Task: estimate the ML-r²SCAN+rVV10 with HSE06 band edges result for β-BaB2O4(11-20)/orthorhombic AlGaN2(100) [wurtzite (11-20)].
Answer: ΔEv (BaB2O4 relative to AlGaN2) -1.82 eV

Task: estimate the ML-r²SCAN+rVV10 with HSE06 band edges result for trigonal HfSe2(0001)/wurtz-stannite AgCd2GaS4(100).
Answer: ΔEv (HfSe2 relative to AgCd2GaS4) 0.68 eV

Q: What does ML-r²SCAN+rVV10 with HSE06 band edges give for orthorhombic CaSO4(001)/rhombohedral B6P(0001)?
A: The ΔEv (CaSO4 relative to B6P) is -3.06 eV.

Q: What does ML-r²SCAN+rVV10 with HSE06 band edges give for B1 MgO(100)/orthorhombic AlGaN2(010) [wurtzite (10-10)]?
A: The ΔEv (MgO relative to AlGaN2) is -0.94 eV.

Task: estimate the ML-r²SCAN+rVV10 with HSE06 band edges result for cubic Ag2O(110)/orthorhombic Si2N2O(010).
Answer: ΔEv (Ag2O relative to Si2N2O) 0.87 eV

Q: What does ML-r²SCAN+rVV10 with HSE06 band edges give for tetragonal Ga2AsP(100) [zincblende (110)]/trigonal CaMg2N2(10-11)?
A: The ΔEv (Ga2AsP relative to CaMg2N2) is 0.25 eV.

Task: estimate the ML-r²SCAN+rVV10 with HSE06 band edges result for rhombohedral RbLuS2(0001)/tetragonal BaTiO3(100), lattice match 2.
Answer: ΔEv (RbLuS2 relative to BaTiO3) 2.93 eV

Q: What does ML-r²SCAN+rVV10 with HSE06 band edges give for monoclinic Ba3As14(010)/orthorhombic Al4CO4(010)?
A: The ΔEv (Ba3As14 relative to Al4CO4) is 2.33 eV.

Q: What does ML-r²SCAN+rVV10 with HSE06 band edges give for F-43m InAs(110) on I-4 Cu2ZnSnS4(001), fit 2?
A: The ΔEv (InAs relative to Cu2ZnSnS4) is 0.28 eV.

Q: What does ML-r²SCAN+rVV10 with HSE06 band edges give for cubic Ba2MgWO6(111)/rhombohedral B6As(10-11)?
A: The ΔEv (Ba2MgWO6 relative to B6As) is 0.39 eV.

Q: What does ML-r²SCAN+rVV10 with HSE06 band edges give for tetragonal AgYTe2(100)/monoclinic SrAl4O7(001)?
A: The ΔEv (AgYTe2 relative to SrAl4O7) is 3.19 eV.

Q: What does ML-r²SCAN+rVV10 with HSE06 band edges give for orthorhombic LaAsTe(001)/B1 MgO(100)?
A: The ΔEv (LaAsTe relative to MgO) is 3.29 eV.

Q: What does ML-r²SCAN+rVV10 with HSE06 band edges give for PbFCl-type LaSF(001)/hexagonal ZnO(11-20)?
A: The ΔEv (LaSF relative to ZnO) is 0.59 eV.

Task: estimate the ML-r²SCAN+rVV10 with HSE06 band edges result for cubic Si(110)/rhombohedral KErS2(10-14) (remark: 4f levels left out).
Answer: ΔEv (Si relative to KErS2) 1.72 eV

Q: What does ML-r²SCAN+rVV10 with HSE06 band edges give for SiC(100) [F-43m]/cubic BaSe(100)?
A: The ΔEv (SiC relative to BaSe) is 0.70 eV.

Task: estimate the ML-r²SCAN+rVV10 with HSE06 band edges result for orthorhombic perovskite YScO3(100)/hexagonal SrAs(10-10).
Answer: ΔEv (YScO3 relative to SrAs) -3.41 eV

Task: estimate the ML-r²SCAN+rVV10 with HSE06 band edges result for cubic SrS(100)/tetragonal CdZnTe2(001) [zincblende (100)].
Answer: ΔEv (SrS relative to CdZnTe2) -1.50 eV

Q: What does ML-r²SCAN+rVV10 with HSE06 band edges give for rhombohedral Bi2Se3(0001)/monoclinic Ga2O3(100), lattice match 2?
A: The ΔEv (Bi2Se3 relative to Ga2O3) is 2.07 eV.

Q: What does ML-r²SCAN+rVV10 with HSE06 band edges give for M'-type GdTaO4(010)/B1 MgO(100) (remark: 4f levels left out)?
A: The ΔEv (GdTaO4 relative to MgO) is -1.68 eV.

Task: estimate the ML-r²SCAN+rVV10 with HSE06 band edges result for cubic Bi4Si3O12(110)/half-Heusler TmNiSb(100) (remark: 4f levels left out).
Answer: ΔEv (Bi4Si3O12 relative to TmNiSb) -3.27 eV

Q: What does ML-r²SCAN+rVV10 with HSE06 band edges give for P213 FeSi(110) on R-3m Ba3Nb2O8(0001)?
A: The ΔEv (FeSi relative to Ba3Nb2O8) is 2.97 eV.

Q: What does ML-r²SCAN+rVV10 with HSE06 band edges give for monoclinic Ba2TiO4(001)/cubic ZrO2(111), lattice match 2?
A: The ΔEv (Ba2TiO4 relative to ZrO2) is 1.07 eV.

Task: estimate the ML-r²SCAN+rVV10 with HSE06 band edges result for cubic KCl(110)/cubic Mg2Sn(110), lattice match 2.
Answer: ΔEv (KCl relative to Mg2Sn) -5.72 eV

Q: What does ML-r²SCAN+rVV10 with HSE06 band edges give for R-3m AgScO2(0001) on P-3m1 SrZn2As2(0001)?
A: The ΔEv (AgScO2 relative to SrZn2As2) is -1.06 eV.

Task: estimate the ML-r²SCAN+rVV10 with HSE06 band edges result for cubic RbF(100)/rhombohedral RbHoS2(11-20) (remark: 4f levels left out).
Answer: ΔEv (RbF relative to RbHoS2) -4.17 eV

Q: What does ML-r²SCAN+rVV10 with HSE06 band edges give for orthorhombic Te2SO7(010)/rhombohedral Sb2Te3(0001)?
A: The ΔEv (Te2SO7 relative to Sb2Te3) is -4.47 eV.

Task: estimate the ML-r²SCAN+rVV10 with HSE06 band edges result for C-type Dy2O3(110)/normal spinel MgIn2S4(100), lattice match 2 (remark: 4f levels left out).
Answer: ΔEv (Dy2O3 relative to MgIn2S4) -0.58 eV

Q: What does ML-r²SCAN+rVV10 with HSE06 band edges give for SnSe(100) [Pnma]/cubic LiI(100), lattice match 2?
A: The ΔEv (SnSe relative to LiI) is 1.55 eV.

Q: What does ML-r²SCAN+rVV10 with HSE06 band edges give for P212121 Ag2SiO3(010) on P42/mnm SnO2(100), fit 2?
A: The ΔEv (Ag2SiO3 relative to SnO2) is 1.66 eV.

Task: estimate the ML-r²SCAN+rVV10 with HSE06 band edges result for Pm-3m Ca3PN(110) on I4/mmm SnF4(001).
Answer: ΔEv (Ca3PN relative to SnF4) 5.11 eV

Q: What does ML-r²SCAN+rVV10 with HSE06 band edges give for cubic CsPbBr3(110)/rhombohedral CdCN2(11-20)?
A: The ΔEv (CsPbBr3 relative to CdCN2) is 0.91 eV.

Q: What does ML-r²SCAN+rVV10 with HSE06 band edges give for α-Li2O(111)/orthorhombic Bi2TeO6(010)?
A: The ΔEv (Li2O relative to Bi2TeO6) is 0.55 eV.